# Properties predicted by machine learning for real and hypothetical materials

With ML-r2SCAN, we obtain for Co3AuSi6 (space group No. 51) a predicted energy band gap of 0.00 eV.

Calculations on the amorphous Hf0.9Si0.1O2/4H-SiC interface with ML-r2SCAN with hybrid band edges, after melting in r2SCAN (remark: this method failed a lab check) yield a conduction band offset ΔE_c (positive if lower in 4H-SiC) of 1.07 eV.

With ML-PBEsol, we obtain for Zn9Fe4Ti11 (space group No. 65) a ρ(300 K) of 78 uOhm cm.

With ML-HSE06 with spin–orbit coupling, we obtain for In0.375Al0.4375Ga0.1875As0.3125Sb0.6875/AlAs0.125Sb0.875 on GaSb(001) (remark: this method failed a lab check) a valence band offset ΔE_v (positive if lower in AlAs0.125Sb0.875) of 0.18 eV.

Calculations on ZrCr2/SiGe(001) with ML-r2SCAN with HSE06 band edges (remark: this method failed a lab check) yield a barrier height Φ_Bn of 0.52 eV.

With ML-r2SCAN+rVV10 with HSE06 band edges, we obtain for a hexagonal Ti2AlC(0001) contact to cubic PbSe(110) (remark: this method failed a lab check) a barrier height Φ_Bn of -0.18 eV.

With ML-r2SCAN, we obtain for inverse perovskite barium lithium hydride a hole effective mass of 0.49 m_e.

Calculations on Sc3CoC4/CdS(000-1) with ML-r2SCAN yield an interfacial energy of -1.73 J m⁻².

Calculations on double-layer ThS3 with ML-r2SCAN+rVV10 (remark: this method failed a lab check) yield a work of separation of 0.279 J m⁻².

With ML-r2SCAN+rVV10 with HSE06 band edges, we obtain for tetragonal SnO2(100) with an orthorhombic Ag2O3(010) overlayer, lattice match 2 a valence band offset ΔE_v (positive if lower in SnO2) of 0.57 eV.

Calculations on neptunium vacancy diffusion in NpCuKS3 (space group No. 63) (ion charge: 2, path: the easiest) with ML-r2SCAN+rVV10 on a learned potential's paths yield a migration energy of 2.03 eV.

With ML-r2SCAN, we obtain for a (110) slab of potassium tetrahydridoborate (KBH4) (space group No. 137) (from the bulk band edges) a VBM depth below vacuum of 7.17 eV.

Calculations on amorphous Ti28H27Si31N14 at 2.168 g/cm³ with ML-r2SCAN+rVV10 (remark: a learned potential made the glass) yield a ΔE_f of -0.47 eV per atom.

Calculations on non-crystalline Si0.51Al0.24Ge0.25O1.88 with ML-r2SCAN+rVV10 (remark: a learned potential made the glass) yield a mass density ρ_m of 2.74 g cm⁻³.

Calculations on Cu3Tm2CsSe5 (space group No. 63) with ML-GW (G0W0 from HSE06) (remark: 4f levels left out) yield a predicted energy band gap of 2.27 eV.

Calculations on 1L GaTe in contact with TiSe2 with ML-r2SCAN+rVV10 with HSE06 band edges (remark: this method failed a lab check) yield a barrier height Φ_Bn of 1.67 eV.